Surrogate-model predictions

ML-predicted HSE06 run on zircon-type hafnium(IV) silicate, substitutional P on the Si site adjacent to substitutional C on the O site finished: E_bind for C_O^+6 + P_Si^+1 ⇌ (C_O-P_Si)^+7 (positive = bound) = -2.03 eV
estimated r²SCAN run on zinc blende boron monoarsenide (F-43m), La_i migration, q=+3 finished: migration barrier = 2.72 eV
ML-predicted HSE06 run on Ge (germanium), substitutional O atom adjacent to a substitutional Ga atom finished: E_bind for Fermi level at the valence band maximum (positive = bound) = 1.22 eV
surrogate HSE06 run on β-trisilicon tetranitride (P63/m), substitutional Sc on the Si site adjacent to substitutional Li on the Si site (remark: shallow levels aren't counted) finished: trap level E_t − E_v (0/-1) = 0.96 eV
estimated HSE06 run on β-gallium sesquioxide (C2/m), substitutional Se on the O site adjacent to substitutional Ca on the Ga site finished: E_bind for Ca_Ga^-1 + Se_O^0 ⇌ (Ca_Ga-Se_O)^-1 (positive = bound) = -0.15 eV
surrogate HSE06 run on monoclinic InGaZnO4 (indium gallium zinc oxide) (P2/m), substitutional S on the O site adjacent to substitutional Fe on the Ga site, ordered alloy structure finished: E_bind for Fe_Ga^-1 + S_O^0 ⇌ (Fe_Ga-S_O)^-1 (positive = bound) = 0.32 eV
surrogate HSE06 run on 4H-carborundum (P63mc), As–vacancy pair moving on the C sublattice, q=+1 finished: migration barrier = 4.89 eV
ML-predicted HSE06 run on ZnO (zinc monoxide), substitutional Cd on the Zn site adjacent to substitutional C on the O site (remark: shallow levels aren't counted) finished: trap level E_t − E_v (+1/0) = 1.06 eV
surrogate HSE06 run on α-Al2O3 (R-3c), Mg on Al's site next to interstitial vanadium (V, which isn't a vacancy) finished: E_bind for Fermi level at the valence band maximum (positive = bound) = 0.72 eV
estimated HSE06 run on monoclinic hafnium(IV) oxide (P21/c), C interstitial adjacent to substitutional Re on the Hf site finished: E_bind for neutral defects (positive = bound) = 1.64 eV
ML-HSE06 run on AlN (aluminium nitride), O interstitial adjacent to substitutional Si on the N site finished: E_bind for Si_N^+2 + O_i^0 ⇌ (Si_N-O_i)^+2 (positive = bound) = 3 eV
ML-estimated HSE06 run on 2H-MoS2 (P63/mmc), In on Mo's site next to O on S's site finished: E_bind for neutral defects (positive = bound) = 0.36 eV
surrogate HSE06 run on α-quartz silicon(IV) oxide, Be interstitial adjacent to substitutional As on the Si site finished: E_bind for neutral defects (positive = bound) = 2.7 eV
ML-estimated HSE06 run on rutile titanium(IV) oxide, substitutional Sr on the Ti site adjacent to substitutional Mg on the Ti site (remark: shallow levels aren't counted) finished: trap level E_t − E_v (-2/-4) = 0.98 eV
ML-estimated HSE06 run on GaN (gallium mononitride), substitutional I on the N site adjacent to substitutional B on the Ga site finished: E_bind for neutral defects (positive = bound) = 1.51 eV
ML-HSE06 run on Si (elemental silicon), vanadium interstitial adjacent to a substitutional Bi atom (remark: shallow levels aren't counted) finished: trap level E_t − E_v (+2/+1) = 0.57 eV